Machine-learning estimates, not calculations

| compound | case | theory | binding energy (positive if they attract) (Fermi level at the valence band's top) [eV] |
|---|---|---|---|
| 4H-silicon carbide | complex formed by a Ge-on-Si substitution and an interstitial K atom | ML-HSE06 | 0.07 |